Throughout this document, values are a machine-learned model's estimates of what the named functional would produce, not calculations or measurements. Some random noise has been added.

The work of separation (relaxed separated slabs minus the joined interface, per unit area, with the impurity on its preferred side) for the In(101)/B-ended TaB2(0001) (aluminium diboride structure) interface after the addition of H impurities at 8.1e14 cm⁻² (remark: this method has passed no lab check, and failed one on pairs that react), according to surrogate r2SCAN+rVV10, is 0.7 J/m².
Here the binding energy for the 1NN complex of interstitial Ni with interstitial B in 3C-SiC (remark: all defects neutral) is given by surrogate HSE06 as 1.9 eV.
Within the surrogate HSE06 approximation, the complex binding energy (sum of the two neutral formation energies minus that of the neutral pair) for a complex of one N atom in an interstitial position and a single Re atom replacing Ge at nearest-neighbour separation in germanium takes the value about 2.3 eV.
If you need the pair binding energy (energy of the isolated neutral defects minus that of the neutral pair) for the nearest-neighbour pair of Ni substituting for Ge and a single Cr interstitial in SiGe (F-43m), surrogate HSE06 gives 2.2 eV.
Checked the surrogate HSE06 pairwise binding energy for a substitutional Te atom paired with Ta substituting for Si at nearest-neighbour distance in silicon (remark: all defects neutral) and got 1.1 eV.
Evaluating the relaxed separation work for CuZn(110) in contact with CuAl2-type Ni2B(101) across an interface containing 1/2 ML of S (remark: this method has passed no lab check, and failed one on pairs that react) with surrogate r2SCAN+rVV10 gives about 1.36 J/m2.
Result for the Cu(111)/Al2O3(0001) (corundum structure) stack with S at 1/2 monolayer coverage between the layers (remark: not checked against measurements), surrogate r2SCAN level, work of separation (relaxed, with the impurity staying on whichever surface gives the lower energy): 0.3 J/m2.
Going by surrogate HSE06, the pairing energy (isolated neutral defects minus neutral pair, positive if bound) for S at a site normally held by Ge adjacent to Cr occupying one Ge site in Ge (Fd-3m) should be about 2.49 eV.
The surrogate r2SCAN+rVV10 functional places the relaxed separation work (lower of the values for leaving the impurity on the film or on the substrate) for NbN(001) (rock salt structure) covered first with an amount of H equivalent to 1/4 ML and then with Re(0001) (remark: this method has passed no lab check, and failed one on pairs that react) at 2.5 J/m2.
The surrogate HSE06 result for the complex binding energy (sum of the two neutral formation energies minus that of the neutral pair) of C on the Al sublattice and the Al interstitial in adjacent positions in the Al2O3 (C2/m) lattice is 3.49 eV.
The value we adopt for the surrogate r2SCAN impurity-modified work of separation of the Tl(0001)-on-SnO2-ended cubic perovskite-type BaSnO3(001) interface carrying a sheet density of 2.9e14 F atoms per cm² (remark: not checked against measurements) is 0.91 J/m².
Using surrogate r2SCAN, we find that the segregation energy (negative when the best interface site is more stable than a site inside the semiconductor) for Bi at a site normally held by Si at the interface between NiGa (CsCl type) and SiGe(001) (remark: an idealized interface) is about -1.43 eV.
Surrogate r2SCAN predicts the work of separation after relaxation for a film of Cr(110) on YAlO3(001) (orthorhombic perovskite structure) with Cr impurities at 1.2e15 cm⁻² at the interface (remark: not checked against measurements) to be 1.7 J/m².
The surrogate HSE06 number for the pair binding energy (energy of the isolated neutral defects minus that of the neutral pair) of the Fe-on-Zn substitution and the Ag interstitial on neighbouring sites in wurtzite ZnO is about 0.9 eV.
Q: What is the surrogate HSE06 neutral complex binding energy for the nearest-neighbour configuration of Fe at a site normally held by Si and the Ag_Si substitutional defect in HfSiO4? A: 0.58 eV.
With exchange and correlation described by surrogate r2SCAN, the minimum segregation energy (interface minus semiconductor interior, at the most favourable site) for one Ge atom in place of a host Si atom at the buried interface of ScPd2Ga-covered Si(001) (remark: an idealized interface) is 0.0 eV.
Within the surrogate r2SCAN approximation, the segregation energy (best interface site versus semiconductor bulk, negative values favour pile-up) for the H interstitial sitting between the YGa film and the Si(111) surface (remark: an idealized interface) takes the value -3.4 eV.
